Estimated by a model fitted to DFT

Formula; Theory; Remark; Work of separation [J m-2]
Ag(110)/CdBr2(0001) [4H polytype] interface; estimated r2SCAN+rVV10; this method failed a lab check: work of separation; 0.42
Mg(10-10)/YRh2(111) interface; estimated r2SCAN+rVV10; -; 2.55